Wherever a method is named below, the value is a machine-learned estimate of what it would give, not a calculation or measurement. Some random noise has been added.

Question: For the a-Zr0.9Y0.1O1.95/Si(100) heterointerface hosting a substitutional S atom (remark: an idealized interface; a learned potential made the glass), what is the segregation energy (negative when the best interface site is more stable than a site inside the semiconductor) in ML-predicted r²SCAN? Answer: -1.3 eV.
In the case of a single C atom replacing Si at the TiAl3 (D022)/Si(100) interface (remark: an idealized interface), the interfacial segregation energy from ML-predicted r²SCAN is about -0.6 eV.
System: S on Si's site next to interstitial Ta in zinc-blende SiGe (F-43m, an ordered alloy); functional: ML-predicted HSE; pair binding energy (neutral pair from neutral constituents, positive if bound): 1.58 eV.
The ML-predicted HSE prediction for the stepwise interstitial binding energy of Al at an interstitial site bound to a cluster of three B substituted next to a vacancy in diamond-cubic Ge (remark: all defects neutral) is 5.6 eV.
Turning to Cu3Au(111) deposited over O at a coverage of 0.90 ML on SrO(001) (remark: not checked against measurements), the ML-predicted r²SCAN relaxed work of separation amounts to 0.9 J m⁻².
Evaluating the association energy (neutral pair from neutral constituents, positive means attraction) for Ru on Si's site next to S on Si's site in diamond cubic Si (Fd-3m) with ML-predicted HSE gives 2.0 eV.
The short answer is that the ML-predicted r²SCAN interfacial segregation energy (energy at the preferred interface site, taking the semiconductor interior as zero) for one Zn atom in an interstitial position where a-Ga0.9Al0.1O1.5 meets Si(100) (remark: an idealized interface; a learned potential made the glass) is -1.6 eV.
In this work, the interface segregation energy (lowest-energy interface site minus semiconductor bulk site) for a single Ta interstitial at the interface between ZrGa2 (relaxed from COD 1522709) and Ge(100) (remark: an idealized interface) at the ML-predicted r²SCAN level is about -3.5 eV.
According to ML-predicted HSE, the pair binding energy (neutral defects, energy cost of separating the pair) for the vacancy-sulfur pair (V<sub>F</sub>–S<sub>i</sub>) in cubic calcium difluoride equals 6.3 eV.
Q: What is the ML-predicted r²SCAN minimum segregation energy (interface minus semiconductor interior, at the most favourable site) for Al occupying one Si site at the boundary between Si(100) and a film of Ca5Ge3 (relaxed from COD 1525750) (remark: an idealized interface)? A: -1.0 eV.
The table lists the ML-predicted r2SCAN+rVV10 relaxed film-substrate work of separation for the interface between Pd(001) and Pd-terminated PdCoO2(0001) containing an amount of S equivalent to 0.91 ML (remark: this method has passed no lab check, and failed one on pairs that react) as about 2.3 J m⁻².
[ML-predicted r²SCAN] The solute segregation energy (energy with the dopant at its preferred interface site less that with it in the semiconductor) for the Ir2Si/Ge(100) interface with a substitutional Be atom (remark: an idealized interface) is -0.98 eV.
The table lists the ML-predicted HSE pairing energy (neutral pair from neutral constituents, > 0 is attractive) for the Ca–Sn complex (CaGe–SnGe) in Ge (germanium) as 0.2 eV.
[ML-predicted HSE] The binding energy (neutral pair relative to its separate neutral parts, positive if bound) for one Cl atom adsorbed on the sheet and substitutional Sb on the Se site in adjacent positions in the monolayer WSe2 lattice is 1.2 eV.
